Machine-learning estimates for known or invented materials

Calculations on La3BiS2 in P-3m1 with ML-r²SCAN+rVV10 yield a C33 of 106 GPa.

Calculations on orthorhombic SrAgAuZn2 intermetallic in Imm2 with ML-r2SCAN meta-GGA yield a C33 of 87 GPa.

With ML-r2SCAN meta-GGA, we obtain for orthorhombic RuNi4Pt intermetallic in Cmmm a C33 of 338 GPa.

Calculations on Mn2Zn10Cr2Ir3C5 in P-3m1 with ML-r2SCAN meta-GGA yield a C33 of 291 GPa.

Calculations on monoclinic yttrium nickel silicide YNi9Si3 in C2/m with ML-r2SCAN meta-GGA yield a C33 of 311 GPa.

Calculations on triclinic barium calcium phosphide Ba3Ca3P5 in P-1 with ML-r2SCAN meta-GGA yield a C33 of 74 GPa.

Calculations on BaAu8Zn4 in I4/mmm with ML-r2SCAN meta-GGA yield a C33 of 143 GPa.

With ML-r2SCAN meta-GGA, we obtain for Mg3Al4Sn4 in C2/m a C33 of 83 GPa.

Calculations on tetragonal yttrium scandium gallium selenide Y5Sc5Ga2Se8 in I-42m with ML-r2SCAN meta-GGA yield a C33 of 163 GPa.

Calculations on monoclinic barium aluminum antimonide BaAlSb2 in C2/c with ML-r²SCAN+rVV10 yield a C33 of 64 GPa.

With ML-r²SCAN+rVV10, we obtain for tetragonal Cr6NiTe16Rh in P4/mmm a C33 of 79 GPa.

With ML-r2SCAN meta-GGA, we obtain for orthorhombic La2Mg4CoIr intermetallic in Amm2 a C33 of 86 GPa.

Calculations on hexagonal lanthanum palladium iridium germanide La3PdIr3Ge2 in P-62m with ML-r2SCAN meta-GGA yield a C33 of 168 GPa.

With ML-r2SCAN meta-GGA, we obtain for Ag6CuIr in Amm2 a C33 of 174 GPa.

Calculations on tetragonal platinum gold gallium germanide PtAu2GaGe in P4/nmm with ML-r2SCAN meta-GGA yield a C33 of 162 GPa.

Calculations on monoclinic calcium aluminum fluoride CaAl2F8 in C2/c with ML-r²SCAN+rVV10 yield a C33 of 103 GPa.

With ML-r2SCAN meta-GGA, we obtain for trigonal Hf2Ru4GaAl intermetallic in P-3m1 a C33 of 330 GPa.

Calculations on orthorhombic Ag2GeTeSe2 in Imm2 with ML-r²SCAN+rVV10 and r²SCAN yield a C33 of 64 GPa.

With ML-r²SCAN+U, we obtain for monoclinic manganese gallium tantalum oxide MnGaTaO6 in C2/m a C33 of 415 GPa.

With ML-r2SCAN meta-GGA, we obtain for monoclinic magnesium hafnium zirconium nitride MgHfZrN3 in C2/m a C33 of 446 GPa.

Calculations on Ba(OH)Cl in Pnma with ML-r²SCAN+rVV10 yield a C33 of 51 GPa.

Calculations on Hf6Bi2As in P-62m with ML-r2SCAN meta-GGA yield a C33 of 169 GPa.

With ML-r²SCAN+rVV10, we obtain for orthorhombic Y6Ge2Se3O in Pnna a C33 of 139 GPa.

Calculations on monoclinic tantalum bromide TaBr3 in C2/m with ML-r²SCAN+rVV10 yield a C33 of 30 GPa.

Calculations on tetragonal copper bismuth fluoride CuBi2F8 in I-4 with ML-r2SCAN meta-GGA yield a C33 of 88 GPa.

With ML-r2SCAN meta-GGA, we obtain for hexagonal SrPt3Ir2 intermetallic in P6/mmm a C33 of 363 GPa.

With ML-r2SCAN meta-GGA, we obtain for MnV2Al4 in I4/mmm a C33 of 221 GPa.

With ML-r2SCAN meta-GGA, we obtain for orthorhombic Hf2WO4(PO4)2 in Pbcn a C33 of 106 GPa.

With ML-r2SCAN meta-GGA, we obtain for trigonal Pd3Cu2Ag intermetallic in P-3m1 a C33 of 275 GPa.

Calculations on rhombohedral sodium tantalum telluride NaTaTe3 in R3c with ML-r2SCAN meta-GGA yield a C33 of 50 GPa.

With ML-r2SCAN meta-GGA, we obtain for Sr5CaAl2Ge2 in P-3m1 a C33 of 50 GPa.

Calculations on hexagonal lithium indium carbide Li2InC in P63/mmc with ML-r2SCAN meta-GGA yield a C33 of 102 GPa.